All results below come from a machine-learned surrogate that estimates what the named method would give; none is a calculation or measurement. Some random noise has been added.

The surrogate hybrid DFT (HSE06) number for the E$_{bind}$ (positive = bound) for neutral defects of a Cl–Cr defect pair ($\mathrm{Cl_{i}}$–$\mathrm{Cr_{Si}}$) in diamond cubic Si is 1.8 eV.
The predicted binding energy (positive if they attract) (between neutral defects) for a tungsten–molybdenum defect pair (W_i–Mo_Ge) in Ge, using surrogate hybrid DFT (HSE06), is about 2.38 eV.
Surrogate hybrid DFT (HSE06) total binding energy (energy released on assembling the neutral cluster from isolated neutral defects) for a dopant-vacancy complex of composition SeMgV in diamond cubic elemental silicon (No. 227): 4.8 eV.
For the overall cluster binding energy (all species neutral, positive when more stable than the fully separated parts) for a complex of one vacancy and three N and one Si on adjoining lattice sites in Ge (germanium), the surrogate hybrid DFT (HSE06) value is 5.11 eV.
In this work, the interstitial detachment energy (cost of moving the added interstitial far from the cluster, all species neutral) for the vacancy-centred Bi2V cluster in Si after capturing the Sc_i defect at the surrogate hybrid DFT (HSE06) level is 2.55 eV.
The value we adopt for the surrogate hybrid DFT (HSE06) interstitial detachment energy (cost of moving the added interstitial far from the cluster, all species neutral) of one B atom in an interstitial position added to a vacancy with two C on neighbouring lattice sites in diamond cubic Si (Fd-3m) is about 4.8 eV.
System: a dopant-vacancy complex of composition ZnNV in diamond-cubic germanium (remark: all defects neutral); functional: surrogate hybrid DFT (HSE06); total cluster binding energy: 2.61 eV.
We consider vanadium on Si's site next to interstitial Pd in zinc-blende SiGe (F-43m, an ordered alloy), for which the surrogate hybrid DFT (HSE06) binding energy of the complex (neutral defects, > 0 is attractive) is 0.94 eV.
The vacancy-dopant cluster binding energy (amount by which the neutral cluster lies below all its isolated neutral parts) obtained with surrogate hybrid DFT (HSE06) for a monovacancy with one In and two Si substituted in its first shell in Ge is 1.6 eV.
The table lists the surrogate hybrid DFT (HSE06) pairing energy (positive means attraction) for neutral defects for the palladium–tungsten complex (Pd_i–W_i) in silicon as 0.7 eV.
Q: What is the surrogate hybrid DFT (HSE06) binding energy (positive if they attract) (between neutral defects) for Nb on Ge's site next to interstitial Cr in diamond-cubic Ge (Fd-3m)? A: 1.8 eV.
Surrogate hybrid DFT (HSE06) predicts the binding energy (positive if they attract) (between neutral defects) for a nearest-neighbor In_Si–Br_Si pair in zinc-blende Si0.5Ge0.5 (long-range-ordered alloy) to be 1.3 eV.
